Pt (111)/V-terminated V2AlC (0001) (211 MAX type) interface | ML-r2SCAN+rVV10 (remark: this method failed a lab check) | interface separation energy 6.10 J m⁻²
amorphous Si87Sc13 oxynitride with 26% N | ML-r2SCAN meta-GGA (remark: a learned potential made the glass) | predicted gap with tail states 3.32 eV
interface of CdxMg1−xS (x = 0.9375) with In0.4375Ga0.5625P0.5Sb0.5, strained to Zn0.375Cd0.625Se (001) | ML-HSE06 with spin–orbit coupling (remark: this method failed a lab check) | conduction band offset of In0.4375Ga0.5625P0.5Sb0.5 with respect to Cd0.9375Mg0.0625S 0.38 eV
cubic Sr3SnO (110) with a rhombohedral LaAlO3 (01-12) overlayer | ML-r2SCAN+rVV10 (remark: this method failed a lab check) | work of separation per unit area 1.66 J m⁻²
body-centered cubic Li (110) on top of corundum-type Cr2O3 (10-11) | ML-r2SCAN+rVV10 with HSE06 band edges (remark: this method failed a lab check) | φBn 1.56 eV
Tl-doped Ru at 550 K | ML-r2SCAN meta-GGA | Gibbs free energy of grain boundary segregation -0.97 eV
interface of ZnS1−xTex (x = 0.375) with AlAs1−xPx (x = 0.9375), strained to GaAs (001) | ML-HSE06 with spin–orbit coupling (remark: this method failed a lab check) | conduction band offset of AlAs0.0625P0.9375 with respect to ZnS0.625Te0.375 -0.43 eV
tetragonal Be3Zn4Te3Se10 (001) [P-4m2] | ML-r2SCAN+rVV10 | surface energy 0.48 J m⁻²
tetragonal NaBeP [P4/nmm], Be vacancy, optimal growth conditions for forming the defect | ML-r2SCAN with HSE06 band edges (remark: further charges may be stable) | defect formation enthalpy with the Fermi energy at midgap 0.46 eV
C6H16As4O6 [P21/c] | ML-r2SCAN+rVV10 | electron effective mass 1.89 m₀
trigonal InSiS3 [P-31m] | ML-r2SCAN and r2SCAN+rVV10 | static relative permittivity 10.9
RuIn [Pm-3m], (100) surface | ML-DFT (PBEsol) | E_vac − EF 4.15 eV
Hf contact to AlGaN2 (10-10) | ML-r2SCAN meta-GGA | interfacial energy γ -2.17 J m⁻²
Pt3Sn (111)/La-terminated La2SiO5 (010) (X1 oxyorthosilicate type) interface | ML-r2SCAN+rVV10 with HSE06 band edges | φBn 3.12 eV
monoclinic Sr5GeP2 [C2/c], Sr vacancy | ML-r2SCAN with HSE06 band edges (remark: further charges may be stable) | acceptor ionization energy (0/-) 0.15 eV
tetragonal SrCaSiP3Ru4 [P-4m2] | ML-r2SCAN meta-GGA | predicted E_gap 0.00 eV